Within ML-HSE06 + SOC, the interface of Al0.875Ga0.125P0.6875Sb0.3125 with InP, strained to In0.125Ga0.875P (001) (remark: this method failed a lab check) is found to have an Ec(InP) - Ec(Al0.875Ga0.125P0.6875Sb0.3125) of 0.00 eV. Within ML-HSE06 + SOC, In0.75Ga0.25Sb/AlSb on InSb(001) (remark: this method failed a lab check) is found to have an Ec(AlSb) - Ec(In0.75Ga0.25Sb) of 0.74 eV. Within ML-HSE06 + SOC, the interface of SiGe (Ge fraction 0.9375) with In0.5Ga0.5As0.0625P0.9375, strained to GaAs (001) (remark: this method failed a lab check) is found to have an Ec(In0.5Ga0.5As0.0625P0.9375) - Ec(Si0.0625Ge0.9375) of 0.16 eV. Within ML-HSE06 + SOC, the interface of In0.3125Ga0.6875As0.75Sb0.25 with In0.3125Al0.6875As0.75P0.25, strained to InP (001) (remark: this method failed a lab check) is found to have an Ec(In0.3125Al0.6875As0.75P0.25) - Ec(In0.3125Ga0.6875As0.75Sb0.25) of 0.63 eV.